Neural-network predictions for materials that may not exist.

ML-r2SCAN meta-GGA run on Mn₂Pt₅Fe₂ (space group No. 187) finished: ρλ along the worst axis = 24.4 ×10⁻¹⁶ Ω m²
ML-r2SCAN meta-GGA run on SnSb₂O₆ (space group No. 15) finished: highest polar longitudinal optical phonon frequency = 787 cm-1
ML-r²SCAN+rVV10 with HSE06 band edges run on R-3m Bi2Te2S(0001) on I4/mmm Pr2O2Te(101) (remark: 4f levels left out) finished: CBM of Bi₂Te₂S relative to Pr₂O₂Te = -2.97 eV
ML-r2SCAN meta-GGA run on CaPt₂P₂ (space group No. 139) finished: elastic constant C33 = 259 GPa
ML-r²SCAN+rVV10 run on La₅Mg₆Sn₁₈Te₂₆Pd (space group No. 123) finished: DOS(E_F) = 0.162 per eV per atom
ML-r²SCAN+rVV10 run on Ce₂SeBr₂F₂ (space group No. 166) finished: density of states effective mass of holes = 22.6 m0
ML-r²SCAN+SOC run on lithium tetrabromogallate (LiGaBr₄) (space group No. 14) finished: spin-splitting parameter α of the valence band = 0.0000 eV Å
ML-r2SCAN meta-GGA run on TaCo4Bi (space group F-43m) finished: reflectivity at the dip = 53.9 %
ML-r²SCAN+U run on MnPtO₃ (space group No. 15), for T = 300 K finished: heat capacity at constant volume (C_v) = 2.81 MJ/(m³ K)
ML-r²SCAN+U run on Pr₂NiTiO₆ (space group No. 14) (remark: 4f moments left out) finished: magnetization M = 0.000 μB per atom
ML-r2SCAN meta-GGA run on BaSr3Sn2 (space group Pmc21) finished: band gap E_g neglecting spin-orbit coupling (r2SCAN) = 0.44 eV
ML-r²SCAN+U run on FeNb₂O₇ (space group No. 65) finished: energy advantage of parallel spin alignment over the best alternative arrangement = -9 meV per magnetic atom